None of the values below was calculated or measured; each is a machine-learned estimate of what the named method would yield. Some random noise has been added.

System: a single In atom replacing Si at the interface of SiGe(001) with an overlayer of YGe (remark: an idealized interface); functional: ML-r²SCAN; bulk-to-interface transfer energy (dopant energy at the best interface site minus that in the semiconductor): -0.8 eV.
What does ML-HSE06 give for the pair binding energy (neutral defects, energy cost of separating the pair) of interstitial Pd next to interstitial W in diamond-cubic Ge (Fd-3m)? 1.26 eV.
System: the S interstitial at an interface site in the Yb/SiGe(001) stack (remark: an idealized interface); functional: ML-r²SCAN; energy of segregation (dopant at the optimal interface site minus dopant in the semiconductor): about -6.8 eV.
Going by ML-r²SCAN, the energy of segregation (dopant at the optimal interface site minus dopant in the semiconductor) for interstitial Mn at the interface that Ge(001) forms with Sc₅Si₃ (remark: an idealized interface) should be -2.9 eV.
We report the ML-r²SCAN solute segregation energy (energy with the dopant at its preferred interface site less that with it in the semiconductor) for one vanadium atom in an interstitial position placed at the VIr (relaxed from COD 2310206)-on-Si(001) interface (remark: an idealized interface) as about -2.0 eV.
If you need the relaxed separation work (lower of the values for leaving the impurity on the film or on the substrate) for Tl(0001) deposited over 7.0 atoms of Cl per square nanometre on KBr(001) (remark: not checked against measurements), ML-r²SCAN gives about 0.02 J/m2.
The ML-HSE06 functional places the pairing energy (neutral pair from neutral constituents, positive means attraction) for interstitial Cu next to a substitutional Cl dopant (Cu_i–Cl_Si) in Si at 1.3 eV.
According to ML-r²SCAN, the best-site segregation energy for the IrSn₂ (relaxed from COD 9009019)/Si(110) heterointerface hosting one S atom in an interstitial position (remark: an idealized interface) equals about -1.61 eV.
The table lists the ML-HSE06 binding energy (positive if they attract) (between neutral defects) for the $\mathrm{W_{Al}}$–$\mathrm{Mo_{i}}$ pair in θ-aluminium oxide as 2.0 eV.
If you need the sequential binding energy (energy with which the preformed neutral cluster holds one further neutral interstitial) for a single Ta interstitial bound to a dopant-vacancy complex of composition SnV in α-germanium, ML-HSE06 gives 2.81 eV.
The ML-HSE06 functional places the binding energy (positive if they attract) (between neutral defects) for Ba on Ge's site next to S on Ge's site in diamond-cubic Ge (Fd-3m) at 2.96 eV.
